# Properties predicted by machine learning for materials that may not exist (not calculations)

ML-vdW-DF3-opt2 run on Zr6AlC2 in P4122 finished: formation enthalpy = -0.56 eV/atom
ML-r²SCAN+rVV10 with HSE06 band edges run on Amm2 BaTiO3(100) on R-3m YOF(0001) finished: hole barrier from BaTiO3 into YOF = 0.32 eV
ML-r²SCAN with HSE06 band edges run on Dy2O3 in Ia-3, Ca on Dy's site, in the growth that favours it most (remark: further charges may be stable) finished: ΔHf (EF = E_VBM + Eg/2) = -0.20 eV
ML-r²SCAN run on TaZrNbSi2 in C2/m finished: estimated bandgap energy = 0.00 eV